Approximate values from a learned model for materials that may not exist

| Crystal | Symmetry | System | Method | Result |
|---|---|---|---|---|
| C₁₆H₁₀N₄O₄ | P1̄, No. 2 | - | ML-r²SCAN+SOC | r2SCAN gap with the coupling 2.3 eV |
| KNa₅Sr₂NpPb₂Br₁₈ | R3, No. 146 | - | ML-r²SCAN+rVV10 shifted to the HSE06 gap | estimated onset above band gap 0.24 eV |
| Sr2Ir2Ga3 | Pbam | - | ML-DFT (r2SCAN) | interband ε2 (2 eV) 14 |
| Hg₀.₂₅Cd₀.₇₅S₀.₀₆₂₅Te₀.₉₃₇₅/HgZnTe (Hg content 62.5%) heterostructure (substrate: CdTe(001)) | - | - | ML-HSE06+SOC | estimated first layer's gap 0.7 eV |
| Y3P4Ge2 | C2/m | - | ML-DFT (r2SCAN) | resistivity times mean free path 31 ×10⁻¹⁶ Ω m² |
| lutetium orthosilicate (Lu₂SiO₅) | C2/c, No. 15 | - | ML-DFT (r2SCAN) | formation energy with spin-orbit coupling -3.6 eV/atom |
| BaRhP₂ | Cmcm, No. 63 | - | ML-DFT (r2SCAN) | interband ε2 (0.75 eV) 28 |
| CaLaNiPt | F4̄3m, No. 216 | - | ML-DFT (r2SCAN) | permittivity at 633 nm (ε1) -1 |
| Cs₂Rb₄BaSr₂F₁₂ | Pbam, No. 55 | - | ML-r²SCAN+rVV10 | vibrational free energy (600 K) -182 meV/atom |
| C₂₂H₁₉NOSe | P1, No. 1 | - | ML-r²SCAN+rVV10 | hydrostatic bulk modulus 9 GPa |
| Tl₂SnSb₂S₆ | P3̄, No. 147 | at a temperature of 300 K | ML-r²SCAN+rVV10 | four phonon percent of heat carrying phonons scattering 21 |
| BeCoBi | Pnma, No. 62 | - | ML-DFT (r2SCAN) | log moment slope with log volume 2.7 |